interface of HgMgS (Hg content 62.5%) with Hg0.25Mg0.75S0.9375Te0.0625 grown on InP(001)
functional: ML-HSE06 + SOC
remark: this method failed a lab check
ΔEc (Hg0.25Mg0.75S0.9375Te0.0625 relative to Hg0.625Mg0.375S): 0.76 eV

amorphous As67Mg20Al13 oxynitride with 33% N
functional: an ML model of a learned potential
mass per unit volume: 3.86 g/cm³